Surrogate-model predictions

Within surrogate HSE06, antisite N on the B sublattice next to an Ag-for-B substitution in hexagonal boron nitride is found to have a binding energy (positive if they attract) (Fermi level at the valence band's top) of 1.24 eV.
Within surrogate HSE06, a B-for-Zr substitution next to an Ag-for-Zr substitution in monoclinic zirconium oxide is found to have a binding energy (positive if they attract) (Ag_Zr(-3) + B_Zr(-1) → Ag_Zr–B_Zr(-4)) of 0.22 eV.